Surrogate-model predictions

[surrogate r2SCAN+rVV10] AgAlSe₂(110)/CaAl₄O₇(100) interface: ideal work of separation = 1 J/m2
[surrogate r2SCAN+rVV10] CdP₂(010)/Cs₂PbCl₆(100) interface: ideal work of separation = 0.6 J/m2
[surrogate r2SCAN+rVV10] ScNi₂(100)/Ba₂PbO₄(001) interface (remark: this method failed a lab check: work of separation): ideal work of separation = 2.6 J/m2
[surrogate r2SCAN+rVV10] HoRh(110)/TiAl(110) interface: ideal work of separation = 2.9 J/m2
[surrogate r2SCAN+rVV10] WS₂(0001)/SrCN₂(011̄2) interface: ideal work of separation = 0.4 J/m2
[surrogate r2SCAN+rVV10] Ca(001) on top of TiAl-ended antiperovskite-structured Ti₃AlN(001) (remark: this method has passed no lab check, and failed one on pairs that react): ideal work of separation = 1.5 J/m2
[surrogate r2SCAN+rVV10] CaO(100)/ScAuSn(100) interface: ideal work of separation = 0.7 J/m2
[surrogate r2SCAN+rVV10] Pnma Ca2Sn(001) on Pnma Ca2Si(011): ideal work of separation = 1.2 J/m2